| compound | space group | theory | result |
|---|---|---|---|
| Al4Co6Hg2Pb3 | I4/mmm | ML-r²SCAN | bulk elastic modulus 54 GPa |
| La2SeS2 | P-3m1 | ML-r2SCAN+rVV10 | effective mass (holes) 0.9 m_0 |